Surrogate-model predictions

tetragonal Sn(100) on an orthorhombic MgTe2O5(110) substrate
functional: ML-predicted r2SCAN+rVV10
remark: this method failed a lab check: work of separation
interfacial work of separation: 0.5 J/m²

pyrite-type PdAs2(111) on an α-Ta(110) substrate
functional: ML-predicted r2SCAN+rVV10
interfacial work of separation: 3.7 J/m²

tetragonal CdSnP2(110) on an orthorhombic AgCuS(010) substrate
functional: ML-predicted r2SCAN+rVV10
interfacial work of separation: 0.9 J/m²

Pm-3m NbIr3(111) on P3221 SiO2(10-10)
functional: ML-predicted r2SCAN+rVV10
remark: this method failed a lab check: work of separation
interfacial work of separation: 3 J/m²

body-centered cubic Mo(100) on an orthorhombic GdScO3(001) substrate
functional: ML-predicted r2SCAN+rVV10
remark: this method failed a lab check: work of separation
interfacial work of separation: 2.6 J/m²

P4/mmm TaRu(111) on Fddd TiSi2(010)
functional: ML-predicted r2SCAN+rVV10
interfacial work of separation: 4.3 J/m²

Cu3Au-type NbIr3(100) on a tetragonal CuAl2(101) substrate
functional: ML-predicted r2SCAN+rVV10
interfacial work of separation: 4.9 J/m²

R-3m RbHoS2(0001) on R-3m MgAl2Se4(0001)
functional: ML-predicted r2SCAN+rVV10
interfacial work of separation: 0.2 J/m²